Output of a DFT surrogate (not first-principles results)

crystal  space group  case  functional  remark  result
glassy Si0.7B0.2Zr0.1O1.9  -  -  ML-r²SCAN+rVV10  a learned potential made the glass  energy of formation ΔEf -2.95 eV per atom
Na2LiY3Se6  C2/m  -  ML-DD-RSH-CAM with spin-orbit coupling  -  predicted Eg 2.99 eV
Hf3MoN6(21-31)  P-62m  -  ML-r²SCAN+rVV10  -  IP 5.41 eV
Ca2Co3O8  P63mc  migration of the Ca vacancy, ion charge: 2, path: the easiest  ML-r²SCAN on a learned potential's paths  -  E_mig 1.04 eV
interface of Ge with InxGa1−xAs (x = 0.1875), coherently strained to (001)-oriented InP  -  -  ML-HSE06 + SOC  this method failed a lab check  VBO (Ge relative to In0.1875Ga0.8125As) 0.55 eV
glassy Ga8Sb17Se16Te59  -  -  ML-r²SCAN+D3  a learned potential made the glass  per-atom formation energy -0.07 eV per atom
face-centered cubic metallic rhodium  -  isolated Ru impurity  ML-DFT-r2SCAN  -  impurity solution energy relative to its pure element 0.11 eV
β-Al0.5In0.25Ga1.25O3/β-Al1.25Ga0.75O3 on β-In2O3(−201)  -  -  an ML model of a dielectric-dependent hybrid + SOC  this method failed a lab check  VBO (β-Al0.5In0.25Ga1.25O3 relative to β-Al1.25Ga0.75O3) 0.33 eV
amorphous Nb42Ir52Al6  -  -  ML-DFT-r2SCAN  a learned potential made the glass; the modulus is about 15% above a fully relaxed glass's  modulus of elasticity 167 GPa
GeNbO6Sc  Pbca  -  ML-DFT-r2SCAN  -  hole effective mass mp* 3.6 m0
MgSi2SnTeO10  P-3m1  -  ML-DFT-r2SCAN  -  shear modulus 75 GPa
Ba3MoO6(100)  P21/c  -  an ML model of the study of adsorption in HSE06+D4 (starting from r²SCAN's structures)  -  CO adsorption energy (HSE06+D4) -1.10 eV
FeNZr  P-62m  -  ML-DFT-r2SCAN  -  predicted Eg 0.00 eV
Ba2HfO4  I4/mmm  neutral O vacancy, O-rich  ML-r²SCAN+U  -  formation energy E_f 6.78 eV
NaRhO2(0001) [R-3m] deposited on CuGaSe2(110) [I-42d]  -  -  ML-r²SCAN+rVV10  this method failed a lab check  ideal work of separation (W_sep) 0.58 J m-2
In5NiY3  P-62m  -  ML-DFT-r2SCAN  -  shear modulus 48.8 GPa